formula; functional; remark; threshold voltage shift [V]
SiO2/HfO2 (amorphous, oxide dipole layer with Dy/Li = 50/50); ML-DFT-r2SCAN; "a learned potential made the glass; this method failed a lab check; the HfO2 is largely crystalline"; -0.677
amorphous SiO2/HfO2 with an oxide layer of 50% Lu and 50% In; ML-DFT-r2SCAN; "a learned potential made the glass; this method failed a lab check; the HfO2 is largely crystalline"; -0.173
SiO2/HfO2 (amorphous, oxide dipole layer with Te/W = 50/50); ML-DFT-r2SCAN; "a learned potential made the glass; this method failed a lab check; the HfO2 is largely crystalline"; -0.719
amorphous SiO2/HfO2 with an oxide layer of 75% Po and 25% Eu; ML-DFT-r2SCAN; "a learned potential made the glass; this method failed a lab check; the HfO2 is largely crystalline"; -0.819